Formula	Space group	System	Method	Remark	Result
monoclinic Li3VF6	-	(100) surface, from the bulk band edges	ML-r2SCAN+U	-	ionization energy 5.41 eV
Mg2ZnO3	Pnma, #62	-	ML-HSE06	-	electronic permittivity 3.31
amorphous As21Te67Se12	-	-	ML-HSE06	a learned potential made the glass	estimated gap without tail states 1.30 eV
glassy gallium-arsenic-selenium (17 at.% Ga, 11 at.% As and 72 at.% Se)	-	-	ML-r2SCAN+rVV10	a learned potential made the glass	formation energy -0.22 eV/atom
Mn	P4_132, #213	dilute Sb solute	ML-r2SCAN	-	heat of solution from its element -0.15 eV
ZnSn2O5	Cmcm	Al on Sn's site, in the growth that favours it most	ML-r2SCAN with HSE06 band edges	further charges may be stable	formation energy with Fermi level in mid gap 1.49 eV
V3MnO7	P2_1, #4	-	ML-r2SCAN+U	-	electron effective mass 5.7 electron masses
crystalline W3HfC4 on amorphous HfSiO4 with 2 O/nm² between them	-	-	ML-r2SCAN	a learned potential made the glass	unrelaxed work of separation 2.08 J/m²
Fe(100) [Im-3m]/CuAl(10-1) [C2/m] stack	-	-	ML-r2SCAN+rVV10	this method failed a lab check	work of separation 3.59 J/m²
Cd3(BO3)2	Pnnm, #58	(101) surface	ML-RPBE	-	adsorption energy of OH by RPBE 1.92 eV
ScVO4(101) [I4_1/amd]/ThOTe(001) [P4/nmm]	-	-	ML-r2SCAN+rVV10 with HSE06 band edges	-	valence offset (film less substrate) -1.94 eV
Mg3BeCd3Te7	P-3m1, #164	-	ML-HSE06	-	electronic permittivity 7.09
Rb2BaPa2O7	I4/mmm, #139	(112) surface, from the bulk band edges	ML-r2SCAN+U	-	ionization energy 4.36 eV
Al4V5Ni10Ge2Pd3	P-43m, #215	-	ML-r2SCAN	-	bulk modulus 186 GPa
Cu3Zn2Al	Cmmm, #65	(010) surface	an ML model of the study of adsorption in HSE06+D4 (starting from r2SCAN's structures)	-	adsorption energy of O by HSE06+D4 -0.08 eV
SiGe(110) contacted by VP4	-	-	ML-r2SCAN with HSE06 band edges	this method failed a lab check	electron barrier 0.55 eV
Mg3TeSe2	C2/c, #15	missing Se atom, optimal growth conditions for forming the defect	ML-r2SCAN with HSE06 band edges	further charges may be stable	formation energy with Fermi level in mid gap 0.45 eV
Sb4Te2S5O5	P21/m	-	ML-r2SCAN and r2SCAN+rVV10	-	electronic permittivity 7.48
CuY3P2Te2	P-4m2, #115	(114) surface, from the bulk band edges	ML-HSE06	-	ionization energy 4.52 eV
Sr2CuO3	Immm, #71	-	ML-r2SCAN	-	mean linear thermal expansion at 300 K 12.3 ppm/K
Th3Si2Ge4Pd6	P4_332, #212	-	ML-PBEsol + spin-orbit coupling	-	phonon-limited resistivity at 300 K 58 μΩ cm
Tl2ZnSiSe4	I-42m, #121	-	ML-r2SCANh	-	static dielectric constant 24.5
ZnS(110) contacted by Ta2AlC	-	-	ML-r2SCAN	-	interface energy 0.23 J/m²
Zr3H2Tl	P-3m1	(10-10) surface	ML-r2SCAN	-	work function 3.87 eV